# Neural-network predictions for real and hypothetical materials

Task: estimate the ML-DFT-r2SCAN result for a dilute Ga solute in W (Im-3m).
Answer: impurity solution energy relative to its pure element 0.7 eV